Formula	Space group	Method	Result
NOF3	Cmcm	ML-r²SCAN+rVV10 shifted to the HSE06 gap	index of refraction along c at a wavelength of 589 nm 1.47
K2CaPaSe4 (potassium calcium protactinium selenide)	P2/m	ML-HSE06	predicted smallest direct gap 2.26 eV
Li2Te (lithium telluride)	P4_12_12	ML-r2SCAN	maximum thickness-shear electromechanical coupling coefficient k² 0.2 %
ScCo2P	Fm-3m	ML-r2SCAN	unscreened Drude plasma frequency ħω_p 3.02 eV
Ca2ThZr2ScIr6	P4/mmm	ML-r2SCAN	ρλ figure of merit along the worst transport axis 26.5 ×10⁻¹⁶ Ω m²
RbAgGeF6	P312	ML-r²SCAN shifted to the HSE06 gap	direct optical absorption onset E_onset at 1 μm⁻¹ 6.53 eV
ZrPt2Bi	P4/mmm	ML-r2SCAN	root-mean-square Fermi velocity 7.32 ×10⁵ m/s
Na2IF	P4/nmm	ML-r²SCAN+rVV10	me* in the ab plane 0.37 m0
CdFeTe2 (cadmium iron telluride)	P2	ML-r2SCAN	logarithmic volume derivative of the magnetic moment 0.18
Sc2PdCu	P4/mmm	ML-r2SCAN	E 108 GPa
La3Co7B2 (lanthanum cobalt boride)	R-3m	ML-r2SCAN	unscreened Drude plasma frequency ħω_p 1.63 eV
In2Te2S	R3m	ML-r²SCAN+SOC	spin-splitting parameter α of the conduction band 0.6542 eV Å